Approximate values: calculated results with some random noise added.

In the case of the amorphous Al2O3–crystalline PtW interface, with 4.5 interfacial O atoms per nm² (remark: a learned potential made the glass), the work of separation W_sep without relaxation from approximate r²SCAN is about 1.87 J m-2.
The grain boundary segregation energy per defect for a Σ19(116) boundary in molybdenum with carbon occupying interstitial position 1, according to approximate r²SCAN, is about -2.30 eV.
Modelling the complex formed by N at the O position and a H interstitial defect in anatase (titanium dioxide) (remark: N_O–H_i(+6) may not be converged) with approximate r²SCAN, one finds that the (0/+6) defect level above the top of the valence band is about 0.5 eV.
The approximate HSE06 with spin–orbit coupling result for the band offset CBM(Hg0.1875Zn0.8125Se0.125Te0.875) − CBM(CdSe) of CdSe/Hg0.1875Zn0.8125Se0.125Te0.875 on GaSb(001) is 0.55 eV.
What does approximate r²SCAN give for the migration barrier along [1 0 0] of Al_i migration in ordered ferroelectric HZO (q = +3)? 2.3 eV.
Turning to the GaAs(110) [F-43m]/YScO3(001) [Pnma] heterointerface, the approximate r²SCAN+rVV10 with HSE06 band edges band offset CBM(GaAs) − CBM(YScO3) amounts to -2.20 eV.
With exchange and correlation described by approximate HSE, the metastable (-2/-1) defect level above the top of the valence band for In on Sn's site next to K on Sn's site in α-SnO (P4/nmm) is about -0.16 eV.
Approximate r²SCAN puts the lowest obtained energy ΔE_min at 5.91 Å defect spacing and charge 0, measured from the closest-pair configuration for the complex formed by Cd at the In position and Si at the In position in indium phosphide at 0.33 eV.
Going by approximate HSE, the binding energy Eb (Fermi energy at mid-gap, positive means attraction) for the complex formed by N at the O position and an O monovacancy in zinc oxide should be 1.33 eV.
For the change in electron Schottky barrier height for In in a void of the film (site 3, with 2 Ti and 8 Ge as neighbours) at a contact of amorphous Ti0.50Ge0.50 on Ge, sample 2, the approximate r²SCAN (Ansatz, on VASP's structure, k points: 4) value is about -0.1 eV.
We report the approximate r²SCAN lowest obtained energy ΔE_min at 3.61 Å defect spacing and charge +4, measured from the closest-pair configuration for the complex formed by Cl at the C position and P at the Si position in 4H-silicon carbide (remark: Cl_C–P_Si(+4) may not be converged) as about -0.67 eV.
Entry for the complex formed by Al at the Ga position and a Ga monovacancy in IGZO (No. 10, ordered alloy structure) (remark: the host may rearrange around Al_Ga–v_Ga(0); Al_Ga–v_Ga can rearrange into a lower defect): approximate r²SCAN metastable (-1/0) defect level above the top of the valence band = 0.84 eV.
Using approximate HSE, we find that the binding energy Eb (neutral defects, positive means attraction) for Sr on Hf's site next to a vacancy of O in monoclinic HfO2 (P21/c) (remark: the host may rearrange around Sr_Hf(0)) is about 7.02 eV.
Next is the InAs/GaSb(001) interface, where approximate r²SCAN puts the band offset VBM(InAs) − VBM(GaSb) at -0.31 eV.
